Surrogate-model predictions

1. bcc Li (100) on rhombohedral AgScO2 (11-20): estimated r2SCAN+rVV10 (remark: this method failed a lab check: work of separation) work of separation W_sep 1.72 J/m2
2. pyrochlore Bi2Ir2O7 (111) on cubic BaF2 (111): estimated r2SCAN+rVV10 (remark: this method failed a lab check: work of separation) work of separation W_sep 0.85 J/m2
3. fcc Ni (111) on cubic Nb3Ge (100): estimated r2SCAN+rVV10 work of separation W_sep 3.94 J/m2
4. β′-NbRu (101) on monoclinic ZnSiO3 (110): estimated r2SCAN+rVV10 (remark: this method failed a lab check: work of separation) work of separation W_sep 2.25 J/m2
5. P63mc PbI2(0001) [4H polytype] on R-3 ZnTiO3(0001): estimated r2SCAN+rVV10 work of separation W_sep 0.34 J/m2
6. Pt(001) on YTaO4(−111) (M′-fergusonite structure): estimated r2SCAN+rVV10 (remark: this method failed a lab check: a work of adhesion's change between two substrates) work of separation W_sep 1.07 J/m2
7. tetragonal WB (001) on cubic GaAs (110): estimated r2SCAN+rVV10 (remark: this method failed a lab check: work of separation) work of separation W_sep 1.56 J/m2
8. cubic AcH2 (110) on fcc Al (111): estimated r2SCAN+rVV10 work of separation W_sep 1.16 J/m2
9. hexagonal NiSb (10-11) on orthorhombic LaAsTe (001): estimated r2SCAN+rVV10 (remark: this method failed a lab check: work of separation) work of separation W_sep 1.4 J/m2
10. Sr (001) bonded to SrF2 (110): estimated r2SCAN+rVV10 (remark: this method failed a lab check: a work of adhesion's change between two substrates) work of separation W_sep 0.5 J/m2
11. D03 Fe3Al (110) on cubic InP (110): estimated r2SCAN+rVV10 (remark: this method failed a lab check: work of separation) work of separation W_sep 2.33 J/m2
12. rock-salt GdSb (100) on rutile RuO2 (100): estimated r2SCAN+rVV10 work of separation W_sep 2.85 J/m2